Provenance: each value below was estimated by a machine-learned model emulating the named method, and none was calculated or measured. Some random noise has been added.

For In(101) in contact with Al-ended 211 MAX-type Ta2AlC(0001) across an interface containing 12.3 atoms/nm² of B (remark: not checked against measurements), the interfacial work of separation (both surfaces relaxed, impurity retained by the one that binds it more strongly) at the ML-estimated r2SCAN level of theory is 0.7 J/m2.
For the Ag(111)-on-Fe2P-type Pd2Si(10-11) interface carrying 7.0 atoms/nm² of Mn (remark: this method has passed no lab check, and failed one on pairs that react), the ML-estimated r2SCAN+rVV10 relaxed film-substrate work of separation is 2.1 J/m2.
Next is Na at an interstitial site at the interface that Si(110) forms with YB12 (remark: an idealized interface), where ML-estimated r2SCAN puts the segregation energy per dopant atom at -0.8 eV.
The defect binding energy (pair and separate parts all uncharged, positive means bound) for substitutional Se on the Si site and the F_i defect side by side in SiGe, ordered as zinc blende (the real alloy is random), according to ML-estimated HSE06, is 1.39 eV.
The table lists the ML-estimated r2SCAN+rVV10 film-substrate work of separation (including relaxation, with the impurity remaining on the surface where it is more stable) for Mo(110) in contact with PtSi(111) (MnP structure) across an interface containing S impurities at 9.0e14 cm⁻² (remark: this method has passed no lab check, and failed one on pairs that react) as 1.0 J/m².
[ML-estimated r2SCAN] The best-site segregation energy for the NiSi2 (fluorite type)/Si(110) interface with B on the Si sublattice (remark: an idealized interface) is -0.59 eV.
Checked the ML-estimated r2SCAN+rVV10 interfacial work of separation (both surfaces relaxed, impurity retained by the one that binds it more strongly) for Ir(001)/TiO2-ended cubic perovskite-type BaTiO3(001) with 14.2 atoms of H per square nanometre between film and substrate (remark: this method failed a lab check: a work of adhesion's change between two substrates) and got 0.6 J/m2.
The table lists the ML-estimated HSE06 defect-defect binding energy for the Mn interstitial and Cl substituting for O in adjacent positions in the Y2O3 (Ia-3) lattice (remark: all defects neutral) as -0.01 eV.
The table lists the ML-estimated HSE06 defect binding energy (pair and separate parts all uncharged, positive means bound) for S at an interstitial site taken up by the O vacancy in ZrSiO4 (I41/amd) as 7.69 eV.
